Approximate values from a learned model for real and hypothetical materials.

[ML-r²SCAN with HSE06's shift] non-crystalline K39In25Te36 (at.%) (remark: a learned potential made the glass; this method failed a lab check): estimated Tauc gap = 1.52 eV